Within ML-HSE06 + spin-orbit coupling, In0.625Al0.375As/Al0.6875Ga0.3125As0.25Sb0.75 on InP(001) (remark: this method failed a lab check) is found to have a valence band discontinuity ΔEv (positive if higher in the first layer) of -0.6 eV.

an In₀.₆₈₇₅Ga₀.₃₁₂₅As₀.₇₅P₀.₂₅/InAlAs (62.5% In) heterostructure on AlP(001) was studied in ML-HSE06 + spin-orbit coupling (remark: this method failed a lab check), where its valence band discontinuity ΔEv (positive if higher in the first layer) equals 0.1 eV.

Within ML-HSE06 + spin-orbit coupling, a Ge/ZnSeTe (31.25% Te) heterostructure on Zn₀.₈₇₅Cd₀.₁₂₅Se(001) (remark: this method failed a lab check) is found to have a valence band discontinuity ΔEv (positive if higher in the first layer) of 1.0 eV.

Within ML-HSE06 + spin-orbit coupling, a MgZnO (12.5% Mg)/AlGaN (50% Al) heterostructure on AlN(0001) (remark: this method failed a lab check) is found to have a valence band discontinuity ΔEv (positive if higher in the first layer) of 0.4 eV.

Within ML-HSE06 + spin-orbit coupling, an In₀.₁₂₅Ga₀.₈₇₅As₀.₂₅Sb₀.₇₅/InGaP (31.25% In) heterostructure on Si(001) (remark: this method failed a lab check) is found to have a valence band discontinuity ΔEv (positive if higher in the first layer) of 1.5 eV.

Within ML-HSE06 + spin-orbit coupling, an In₀.₅Al₀.₀₆₂₅Ga₀.₄₃₇₅As/In₀.₅₆₂₅Al₀.₂₅Ga₀.₁₈₇₅As heterostructure on InP(110) (remark: this method failed a lab check) is found to have a valence band discontinuity ΔEv (positive if higher in the first layer) of 0.1 eV.

In0.5625Ga0.4375As/In0.8125Al0.1875As on GaSb(001) was studied in ML-HSE06 + spin-orbit coupling (remark: this method failed a lab check), where its valence band discontinuity ΔEv (positive if higher in the first layer) equals 0.2 eV.

Within ML-HSE06 + spin-orbit coupling, an AlGaSb (50% Al)/In₀.₄₃₇₅Al₀.₅₆₂₅As₀.₅P₀.₅ heterostructure on InP(001) (remark: this method failed a lab check) is found to have a valence band discontinuity ΔEv (positive if higher in the first layer) of 1.1 eV.

Within ML-HSE06 + spin-orbit coupling, an AlAsSb (87.5% Sb)/InAs₀.₃₁₂₅P₀.₄₃₇₅Sb₀.₂₅ heterostructure on Zn₀.₅Cd₀.₅Se(001) (remark: this method failed a lab check) is found to have a valence band discontinuity ΔEv (positive if higher in the first layer) of 0.1 eV.

an AlGaSb (75% Al)/In₀.₈₇₅Ga₀.₁₂₅As₀.₆₈₇₅P₀.₃₁₂₅ heterostructure on InP(110) was studied in ML-HSE06 + spin-orbit coupling (remark: this method failed a lab check), where its valence band discontinuity ΔEv (positive if higher in the first layer) equals 0.6 eV.

a HgMgTe (56.25% Hg)/Cd₀.₆₈₇₅Mg₀.₃₁₂₅Se₀.₁₈₇₅Te₀.₈₁₂₅ heterostructure on CdTe(001) was studied in ML-HSE06 + spin-orbit coupling (remark: this method failed a lab check), where its valence band discontinuity ΔEv (positive if higher in the first layer) equals 0.2 eV.

Within ML-HSE06 + spin-orbit coupling, In0.125Al0.6875Ga0.1875P/Al0.4375Ga0.5625As on GaAs(001) (remark: this method failed a lab check) is found to have a valence band discontinuity ΔEv (positive if higher in the first layer) of -0.5 eV.